Approximate values from a learned model for known or invented materials (not simulated directly).

At the ML-r2SCAN meta-GGA level, Ca10NbSi3C8 [Fm-3m] shows a bulk elastic modulus of 73 GPa. According to ML-r²SCAN+rVV10, the neutral Va_{F} defect in LiBrF6 [C2/m, No. 12] (F-rich conditions) has a formation enthalpy of 1.91 eV. At the ML-r²SCAN+rVV10 level, PtIrTe4 [P2/m, No. 10] shows a predicted bandgap of 0.00 eV. According to ML-r²SCAN+rVV10, monazite NdPO4(001) deposited on trigonal CaZn2P2(10-11) (remark: this method failed a lab check) has a work of separation (WoS) of 0.62 J/m^2. At the ML-r²SCAN+U level, MnHfRh2O6 [R3, No. 146] shows a bulk elastic modulus of 203 GPa. At the ML-r²SCAN+rVV10 with HSE06 band edges level, Sn-terminated orthorhombic perovskite-type CaSnO3(010) covered by V(110) shows an electron barrier height of 0.52 eV. At the ML-HSE06 hybrid DFT level, SrSO4 (strontium sulfate) [I4_1/amd, No. 141] shows a predicted bandgap of 7.87 eV. At the ML-HSE06 hybrid DFT level, the Sn_{Se} defect in Bi4Ge3Se6S6 [R3c, No. 161] (remark: further charges may be stable) shows an E(0/-) - E_VBM of 1.35 eV. At the ML-r²SCAN with HSE06 band edges level, a W5Si3 contact on Si(111), with segregated Be (remark: this method failed a lab check) shows an electron barrier height of 0.56 eV. At the ML-HSE06 with spin–orbit coupling level, the InAlP (In fraction 0.8125)–InAlAs (In fraction 0.375) heterointerface, (001) orientation, at the in-plane lattice constant of InP (remark: this method failed a lab check) shows a conduction band step from In0.8125Al0.1875P to In0.375Al0.625As of 0.16 eV. According to ML-r2SCAN meta-GGA, Sr7Al4B2PbO18 [C2/c, No. 15] has an ε∞ of 3.30. At the ML-r²SCAN+U level, Th2Zr5CoCu2O17 [P1, No. 1] shows an elastic shear modulus of 66 GPa. According to ML-r2SCAN meta-GGA, dilute-limit Si incorporation in Sn (tin) [Fd-3m, No. 227] has an enthalpy of solution from the pure element of 0.75 eV. At the ML-r²SCAN+rVV10 level, TiSi2(001) (C49 type) covered by Cu(001) (remark: this method failed a lab check) shows an interfacial cleavage energy of 3.20 J/m^2. According to ML-r2SCAN meta-GGA, the Ca_Mn–Mn_Ca double antisite in Ca2MnO4 (dicalcium manganate) [I4/mmm, No. 139] (charge: 0) has a formation energy of a pair of neighbouring anti-site defects of 5.25 eV. At the ML-HSE06 with spin–orbit coupling level, the InAsP (P fraction 0.375)–In0.25Al0.75As0.6875Sb0.3125 heterointerface, (001) orientation, at the in-plane lattice constant of AlAs0.3125Sb0.6875 (remark: this method failed a lab check) shows a valence band step from In0.25Al0.75As0.6875Sb0.3125 to InAs0.625P0.375 of -0.13 eV.